Surrogate-model predictions for real and hypothetical materials:

Formula  Space group  Case  Functional  Remark  Result
Al2NiZr  Cmcm  -  ML-DFT (r2SCAN)  -  plasma frequency 3.6 eV
Cu3AsS4  Pmn21  C(As) center  ML-hybrid DFT (HSE06)  further charges may be stable  (1+/0) charge transition level above the VBM 0.1 eV
amorphous Co88Ge12  -  -  ML-DFT (r2SCAN)  a learned potential made the glass  material density 8.8 g/cm3
MgHfTi2  P-3m1  (0001) surface  ML-RPBE  -  RPBE-calculated chlorine adsorption energy ΔE_Cl* -1.8 eV
amorphous ZrYCuTa alloy (atomic ratio Zr:Y:Cu:Ta = 55:20:13:12)  -  -  ML-DFT (r2SCAN)  a learned potential made the glass  ΔE_form 0.1 eV per atom
β-Al0.75Ga1.25O3/β-Al1.25Ga0.75O3 on β-Al1.5Ga0.5O3(010)  -  -  an ML model of a dielectric-dependent hybrid+SOC  this method failed a lab check  band offset VBM(β-Al0.75Ga1.25O3) − VBM(β-Al1.25Ga0.75O3) 0.1 eV
NpPS4  I41/acd  -  ML-DFT (r2SCAN)  without LO-TO splitting  highest optical phonon frequency at Γ 595 1/cm
SnNbO4  Cmm2  -  ML-r2SCAN+U  -  electron effective mass 1.6 m₀
interface of β-Ga2O3 with β-Al0.25Ga1.75O3 on β-AlGaO3(001)  -  -  an ML model of a dielectric-dependent hybrid+SOC  this method failed a lab check  band offset VBM(β-Ga2O3) − VBM(β-Al0.25Ga1.75O3) 0.0 eV
a-GaAsTeSeS (atomic ratio Ga:As:Te:Se:S = 5:37:18:14:26)  -  -  ML-hybrid DFT (HSE06)  a learned potential made the glass  estimated E_g (without band tails) 1.9 eV
titanium (Ti)  P63/mmc  Ga as a dilute alloying solute  ML-DFT (r2SCAN)  -  heat of solution ΔH_sol from the pure element -1.1 eV
GaB4As5  I-4m2  -  ML-r2SCAN+rVV10  -  m_h 0.31 m₀
Pnma SrIn2O4(100) on P63mc ZnO(11-20)  -  -  ML-r2SCAN+rVV10  this method failed a lab check  work per unit area to separate the interface into two free surfaces 1.7 J/m^2
C9H5N3  P21/c  O(N) center  ML-r2SCAN+rVV10 with HSE06 band edges  further charges may be stable  (1+/0) charge transition level above the VBM 1.2 eV
MoY2Ba3O9(107)  Immm  -  ML-DFT (r2SCAN)  -  VBM depth below vacuum 5.0 eV
crystalline Be on amorphous ZrO2 with 2 O/nm² between them  -  -  ML-DFT (r2SCAN)  a learned potential made the glass  rigid work of separation 3.1 J/m^2
interface of KNbO3 with BaZr0.25Sn0.75O3 on PbZrO3(001)  -  -  an ML model of a dielectric-dependent hybrid+SOC  this method failed a lab check  band offset CBM(BaZr0.25Sn0.75O3) − CBM(KNbO3) 1.4 eV
amorphous ErYO3 on 4H-SiC  -  -  ML-r2SCAN with hybrid band edges  a learned potential made the glass; this method failed a lab check; 4f levels left out  ΔE_c (ErYO3 relative to 4H-SiC) -0.1 eV
Zn3TlAuCs  Cmcm  -  ML-r2SCAN+rVV10  -  heat of formation -0.1 eV per atom
Cmc21 Cs2Se3(010) on Pm-3m SrTiO3(100)  -  -  ML-r2SCAN+rVV10  this method failed a lab check  work per unit area to separate the interface into two free surfaces 0.6 J/m^2
a-La–Hf–O (37.2 at.% La, 2.4 at.% Hf and 60.5 at.% O)  -  -  ML-r2SCAN+rVV10  a learned potential made the glass  ΔE_form -3.7 eV per atom
Bi6HfO16P2  C2  F(O) center  ML-r2SCAN with HSE06 band edges  further charges may be stable  (1+/0) charge transition level above the VBM 3.9 eV
H in Mo at 500 K  -  -  ML-DFT (r2SCAN)  -  grain-boundary segregation free energy ΔG_seg -0.9 eV
KNdS2(10-14)/IrF3(10-14) heterojunction, coincidence cell 2  -  -  ML-r2SCAN+rVV10 with HSE06 band edges  4f levels left out  band offset VBM(KNdS2) − VBM(IrF3) -0.2 eV